Estimated by a model fitted to DFT

Q: What does ML-predicted HSE06 give for B on the Ga sublattice directly beside the Cr interstitial in wurtzite GaN (remark: shallow levels aren't counted)?
A: The ε(+1/0) referenced to the valence band edge is 2.58 eV.

Task: estimate the estimated HSE06 result for interstitial Cr next to interstitial F in 4H-SiC (remark: shallow levels aren't counted).
Answer: energy of the 0/-1 transition above the valence band top 2.87 eV

Task: estimate the surrogate HSE06 result for Si on the Sn sublattice adjacent to interstitial F in tetragonal SnO (remark: shallow levels aren't counted).
Answer: ε(0/-1) referenced to the valence band edge 0.33 eV

Task: estimate the ML-estimated HSE06 result for Mg substituting for Zr paired with W occupying one Zr site at nearest-neighbour distance in monoclinic ZrO2 (remark: shallow levels aren't counted).
Answer: E(0/-1) − E_VBM 3.4 eV